Output of a DFT surrogate for real and hypothetical materials

Compound; Symmetry; Functional; Effective mass of electrons [m₀]
CaBeF4; C2; ML-r2SCAN; 0.6